## Pd13Zn3 (space group No. 141)
ML-DFT-r2SCAN results
modulus of rigidity (G): 47.1 GPa